Estimated by a model fitted to DFT

ML-predicted HSE06 hybrid DFT gives the Li–Ge complex (Liᵢ–Ge_In) in c-indium oxide a pairing energy for (Ge_In-Liᵢ)²⁺ formed from Ge_In⁺ + Liᵢ⁺ (positive if bound) of -0.17 eV.